A machine-learned model estimated all of the following values to approximate the stated functional; they are not calculations or measurements. Some random noise has been added.

For interstitial boron at the interface of Si(100) with an overlayer of Na (bcc) (remark: an idealized interface), we find the estimated r2SCAN meta-GGA interface segregation energy to be about -2.2 eV.
Applied to substitutional boron on the Si site sitting between the Ni2Ga3 film and the Si(110) surface (remark: an idealized interface), estimated r2SCAN meta-GGA gives the segregation energy (minimum dopant energy over interface sites minus its energy within the semiconductor) as -0.7 eV.
We consider niobium at an interstitial site at the K/SiGe(110) interface (remark: an idealized interface), for which the estimated r2SCAN meta-GGA energy of segregation (dopant at the optimal interface site minus dopant in the semiconductor) is -1.38 eV.
For a substitutional boron atom where Ti2Pd meets Si(110) (remark: an idealized interface), estimated r2SCAN meta-GGA gives the segregation energy per atom (most stable interface position minus a position inside the semiconductor) as -0.9 eV.
For reference, the estimated r2SCAN meta-GGA minimum segregation energy (interface minus semiconductor interior, at the most favourable site) for the Co_i defect placed at the Sr5Si3-on-SiGe(100) interface (remark: an idealized interface) is -1.27 eV.
